CuMgTiO4 (#74) / ML-r²SCAN+U / ΔEf -2.49 eV/atom
WMoSe4 (P-6m2), Nb on W's site, in the growth that favours it most / ML-r²SCAN+rVV10 with HSE06 band edges (remark: further charges may be stable) / defect formation energy at mid-gap -0.34 eV
BaTiTeO6 (#149), V_O migration, ion charge: -2, path: the easiest / ML-HSE06 on a learned potential's paths / E_mig 1.00 eV
Fm-3m LiBr(110) on P63/m Si3N4(10-10) / ML-r²SCAN+rVV10 with HSE06 band edges / hole barrier from LiBr into Si3N4 -0.42 eV
P4mm BaTiO3(110) on R-3m CuGaO2(01-12) / ML-r²SCAN+rVV10 with HSE06 band edges / hole barrier from BaTiO3 into CuGaO2 -2.29 eV
amorphous NbTaO5 on SiGe3 / ML-r²SCAN with hybrid band edges (remark: a learned potential made the glass; this method failed a lab check) / ΔEc (NbTaO5 relative to SiGe3) 0.81 eV
amorphous As13Si13Se74 / an ML model of a learned potential / specific mass 3.73 g/cm^3
In0.125Ga0.875As/In0.0625Al0.9375As on GaAs(001) / ML-HSE06 with spin–orbit coupling (remark: this method failed a lab check) / hole barrier from In0.125Ga0.875As into In0.0625Al0.9375As 0.56 eV
amorphous Ge24Sb16Si8Se21Te31 / ML-r²SCAN+D3 (remark: a learned potential made the glass) / energy of formation -0.03 eV/atom
Ti4NbMoC3O3 (#194) / ML-r²SCAN / rigidity modulus 142 GPa
Mo3Os on amorphous ZrO2 / ML-r²SCAN (remark: a learned potential made the glass) / rigid work of separation 3.04 J/m2
InMgO4 (#2), (010) face / ML-r²SCAN / IP 5.54 eV
La2AuIn3 (#25), (011) face / ML-r²SCAN / WF 3.37 eV
Ti2SnO6 (#12) / ML-r²SCAN+U and HSE06 / electronic part of the relative permittivity (εel) 4.98
IrGe/diamond (110) / ML-r²SCAN with HSE06 band edges (remark: this method failed a lab check) / ΦBn 4.48 eV
GaN with an a-Ta0.7Sc0.3O2.2 overlayer / ML-r²SCAN with hybrid band edges (remark: a learned potential made the glass; this method failed a lab check) / ΔEc (Ta0.7Sc0.3O2.2 relative to GaN) 1.51 eV
KOH·4H2O (P21/c) / ML-DD-RSH-CAM with spin-orbit coupling / estimated electronic band gap 9.98 eV
GaN with an a-Pr0.7Ti0.3O1.41N0.16 overlayer / ML-r²SCAN with hybrid band edges (remark: a learned potential made the glass; this method failed a lab check; 4f levels left out) / ΔEc (Pr0.7Ti0.3O1.41N0.16 relative to GaN) 1.41 eV
PdBi2–BiOBr monolayer interface / ML-r²SCAN+rVV10 / unrelaxed W_sep 0.28 J/m2
Mg2BiTaO6 (#36) / ML-r²SCAN (remark: without LO-TO splitting) / maximum zone-center phonon frequency (no LO-TO splitting) 860 cm-1
ScRh3O6 (Cmmm) / ML-r²SCAN (remark: without LO-TO splitting) / maximum zone-center phonon frequency (no LO-TO splitting) 673 cm-1
film of Tc3Sc on a-HfSiO4 / ML-r²SCAN (remark: a learned potential made the glass; this method failed a lab check) / effective work function (EWF) 3.91 eV
thoreaulite (SnTa2O6), W-on-Ta substitution / ML-DD-RSH-CAM (remark: further charges may be stable) / (-/0) level relative to the valence band maximum 2.30 eV
Pd8Pt2In (C2/m) / ML-r²SCAN / estimated electronic band gap 0.00 eV
film of CdS (10-10) (P6_3mc) on Cu2ZnSnS4 (100) (I-4) / ML-r²SCAN+rVV10 with HSE06 band edges / hole barrier from CdS into Cu2ZnSnS4 -0.78 eV
β-Al1.5In0.25Ga0.25O3/β-AlGaO3 heterostructure, pseudomorphic on β-Al1.5In0.25Ga0.25O3(001) / an ML model of a dielectric-dependent hybrid with spin–orbit coupling (remark: this method failed a lab check) / hole barrier from β-Al1.5In0.25Ga0.25O3 into β-AlGaO3 -0.14 eV
WMo4TcC6 (#189) / ML-PBEsol / ΔEf -0.18 eV/atom
CaEuAgSi3 (#69), (110) face / ML-r²SCAN / WF 3.60 eV
ScZr2AlN (#123), neutral vacancy on the Zr sublattice, Zr-rich limit / ML-r²SCAN / formation enthalpy 1.63 eV
Na3InPt2 (#122), (102) face / ML-r²SCAN+rVV10 / surface energy 0.67 J/m2
ZrRh3 (100) (Pm-3m)/GaN (10-10) (P6_3mc) interface / ML-r²SCAN+rVV10 with HSE06 band edges (remark: this method failed a lab check) / ΦBn 1.34 eV
Bi16O25 (#1), (10-2) face / ML-r²SCAN / surface energy 0.36 J/m2